According to ML-r2SCAN+rVV10, rhombohedral Rb6NbI12 (space group R-3, #148) has a ħω_p of 0.57 eV.